Estimated by a model fitted to DFT

At the ML-estimated HSE06 level, a P_O substitution next to a Si_Y substitution in cubic Y2O3 (Ia-3) shows a binding energy (positive if they attract) (P_O(+7) + Si_Y(+1) → P_O–Si_Y(+8)) of 1.07 eV.